Estimated by a model fitted to DFT

With ML-r²SCAN+rVV10, we obtain for P-3m1 PtSe2(0001) on Pm-3m LaB6(111) a work of separation of 0.67 J/m².